Estimated by a model fitted to DFT

Compound	Symmetry	Case	Functional	Eb for Cd_Hf′ + Ti_Hf^× ⇌ (Cd_Hf-Ti_Hf)′ (energy cost of separating the pair) [eV]
monoclinic HfO2	P21/c	(Cd_Hf–Ti_Hf) defect complex	surrogate HSE06	0.3